Q: What does ML-HSE06 hybrid DFT give for ordered Rb0.2K0.8I0.8Br0.2 (space group I4/m)?
A: The predicted minimum direct band gap with spin-orbit coupling is 4.72 eV.

Q: What does ML-r²SCAN+rVV10 give for F4GaH2K2Na (space group I4/mmm)?
A: The net magnetic moment μ is 0.000 μB/atom.